# Surrogate-model predictions for real and hypothetical materials

With ML-DFT-r2SCAN, we obtain for Ca3In7Co5Cu3 (Pm) a maximum Drude plasma frequency of 2.85 eV. With ML-DFT-r2SCAN, we obtain for tetragonal Fe4PtAu4 (I4/mmm) a maximum Drude plasma frequency of 5.63 eV. Calculations on rhombohedral Th3Sn4 (R-3) with ML-DFT-r2SCAN yield a maximum Drude plasma frequency of 2.22 eV. Calculations on monoclinic Hf2Zr2Co3Ni3P10 (P21/m) with ML-DFT-r2SCAN yield a maximum Drude plasma frequency of 2.92 eV. Calculations on tetragonal Ni2RhCu (P4/mmm) with ML-DFT-r2SCAN yield a maximum Drude plasma frequency of 6.40 eV. Calculations on monoclinic Sr2IrZn (P21/m) with ML-DFT-r2SCAN yield a maximum Drude plasma frequency of 3.98 eV. Calculations on tetragonal Cr5Mg3 (I4/mcm) with ML-DFT-r2SCAN yield a maximum Drude plasma frequency of 2.26 eV. With ML-r²SCAN+rVV10, we obtain for hexagonal U3ZrSb5 (P63/mcm) a maximum Drude plasma frequency of 3.48 eV.